Formula & Theory & Remark & ⟨CN_cation⟩ \\
\hline
Zr₀.₈₂Al₀.₁₂P₀.₀₆O₁.₉₇ glass & ML-r2SCAN+rVV10 & a learned potential made the glass & 6.16 \\